Rough figures, taken from calculations and perturbed at random

α-quartz SiO$_{2}$, Ge–Hf complex (GeSi–HfSi); approximate HSE06 hybrid DFT; complex binding energy for ($\mathrm{Ge_{Si}}$-$\mathrm{Hf_{Si}}$) (q = -1) from $\mathrm{Ge_{Si}}$ (q = -1) + $\mathrm{Hf_{Si}}$ (q = 0) (positive = bound) 0.26 eV
monoclinic HfO$_{2}$, C–W complex (CO–WHf); approximate HSE06 hybrid DFT (remark: the host may rearrange around C_O–W_Hf(+8); C_O–W_Hf(+8) may not be converged; C_O–W_Hf can rearrange into a lower defect; the host may rearrange around C_O(+6); C_O(+6) may not be converged); complex binding energy for ($\mathrm{C_{O}}$-$\mathrm{W_{Hf}}$) (q = +8) from $\mathrm{C_{O}}$ (q = +6) + $\mathrm{W_{Hf}}$ (q = +2) (positive = bound) -2.43 eV
β-Ga$_{2}$O$_{3}$, Al–Zn complex (AlGa–ZnGa); approximate HSE06 hybrid DFT; complex binding energy for ($\mathrm{Al_{Ga}}$-$\mathrm{Zn_{Ga}}$) (q = 0) from $\mathrm{Al_{Ga}}$ (q = 0) + $\mathrm{Zn_{Ga}}$ (q = 0) (positive = bound) -0.08 eV
zircon (ZrSiO$_{4}$), Al–Y complex (AlSi–YZr); approximate HSE06 hybrid DFT (remark: the host may rearrange around Al_Si–Y_Zr(+1)); complex binding energy for ($\mathrm{Al_{Si}}$-$\mathrm{Y_{Zr}}$) (q = +1) from $\mathrm{Al_{Si}}$ (q = +1) + $\mathrm{Y_{Zr}}$ (q = 0) (positive = bound) 0.51 eV
wurtzite AlN [P63mc], Zr on Al's site next to a vacancy of Al; approximate HSE06 hybrid DFT (remark: v_Al can rearrange into a lower defect); complex binding energy for n-type limit, E$_{F}$ = E$_{c}$ (positive = bound) 0.85 eV
Ga1 N1, Mg–H complex ($\mathrm{Mg_{Ga}}$–$\mathrm{H_{i}}$); approximate HSE06 hybrid DFT; complex binding energy for E$_{F}$ = E$_{v}$ + E$_{g}$/2 (positive = bound) 1.15 eV
diamond cubic Si [Fd-3m], Sn on Si's site next to Sn on Si's site; approximate HSE06 hybrid DFT; complex binding energy for neutral defects (positive = bound) -0.09 eV
2H-WS$_{2}$ [P6$_{3}$/mmc, no. 194], N–Re complex (NS–ReW); approximate HSE06 hybrid DFT (remark: the donor level of Re_W is probably too deep); complex binding energy for ($\mathrm{N_{S}}$-$\mathrm{Re_{W}}$) (q = 0) from $\mathrm{N_{S}}$ (q = -1) + $\mathrm{Re_{W}}$ (q = +1) (positive = bound) 0.67 eV